Machine-learning estimates (not calculations).

Task: estimate the ML-r2SCAN meta-GGA result for orthorhombic Pt3TiO8 (platinum titanium oxide) in Cmme.
Answer: predicted smallest direct gap including spin–orbit coupling (SOC) 0.65 eV

Q: What does ML-r2SCAN with HSE06 band edges give for a F-for-O substitution in orthorhombic Ba2InGaO5 (barium indium gallium oxide) in Imma (remark: further charges may be stable)?
A: The (-/0) acceptor level below the conduction band is 0.01 eV.